Values estimated by a neural network for real and hypothetical materials

Compound & Space group & Method & Bandgap (r2SCAN, SOC not included) [eV] \\
\hline
Na$_2$SiTe$_3$ & Cc, No. 9 & ML-DFT (r2SCAN) & 1.57 \\
LiPaS$_3$ & R-3, No. 148 & ML-DFT (r2SCAN) & 1.99 \\